Approximate values from a learned model (not simulated directly)

HgAl2Te2Se2 (P1) was studied in ML-r2SCAN and r2SCAN+rVV10, where its ionic part of the relative permittivity equals 4.29. Within ML-r2SCAN and r2SCAN+rVV10, InKSiS4 (Cmcm, orthorhombic) is found to have an ionic part of the relative permittivity of 4.39. Within ML-DFT (r2SCAN), NZP-type SrZr4P6O24 is found to have an ionic part of the relative permittivity of 8.0. Within ML-r2SCAN+U and HSE06, Pb2GeO4 (Pnma, orthorhombic) is found to have an ionic part of the relative permittivity of 17.4. Within ML-DFT (r2SCAN), ordered Ga0.75Al0.25N (Pmn21, orthorhombic) is found to have an ionic part of the relative permittivity of 4.23. ZnScAlS4 (Imma) was studied in ML-r2SCAN and PBEsol+U, where its ionic part of the relative permittivity equals 7.4. SrAgIrOSe2 (P1) was studied in ML-DFT (r2SCAN), where its ionic part of the relative permittivity equals 8.4. Within ML-r2SCAN+U and HSE06, FeHfS3O12 (Cc, monoclinic) is found to have an ionic part of the relative permittivity of 4.9.